| formula | space group | functional | remark | predicted band gap [eV] |
|---|---|---|---|---|
| BaCdFSb | P4/nmm | ML-HSEsol | - | 0.8 |
| ordered ZnTe0.8S0.2 | P3m1 | ML-DD-r²SCANH with spin-orbit coupling | - | 1.3 |
| Cl13Mo6Na | P-1 | ML-HSE06 | - | 3.6 |
| BaHgO3 | Imma | ML-HSE06 | - | 0.4 |
| KTl2Ga3Se6 | C2/m | ML-HSE06 | - | 2.1 |
| As2O16Te3V2 | Cccm | ML-HSE06 | - | 3.4 |
| PdS6Ti2 | C2/m | ML-HSE06 | - | 0.4 |
| CO5Zn3 | P63/mmc | ML-GW (G₀W₀@r²SCAN) | - | 4.1 |
| Sr2SmNbO6 | R-3 | ML-HSE06 | 4f levels left out | 4.8 |
| Al6MgO9 | P2/m | ML-HSE06 | - | 1.6 |
| Cr2Se9 | C2/c | ML-HSE06 | - | 1.4 |
| ordered Mg0.25Cd0.75S | P-43m | ML-HSEsol | - | 2.7 |
| ordered MgTe0.25Se0.75 | P-43m | ML-HSE06+D3 | - | 3.1 |
| AsO | Cmce | ML-HSE06 | - | 2.5 |
| In8O10SW | P2/c | ML-HSE06 | - | 1.3 |
| Rb3Sr2SbO6 | C2/m | ML-DD-r²SCANH with spin-orbit coupling | - | 5.5 |